formula & space group & case & method & remark & result \\
\hline
Zr₀.₅Ni₀.₃₅P₀.₁₅ amorphous alloy & - & - & ML-DFT-r2SCAN & a learned potential made the glass; the modulus is about 15% above a fully relaxed glass's & elastic modulus (E) 109 GPa \\
MgMnInS4 & Imma & neutral S vacancy, S-rich & ML-DFT-r2SCAN & - & formation energy E_f 1.40 eV \\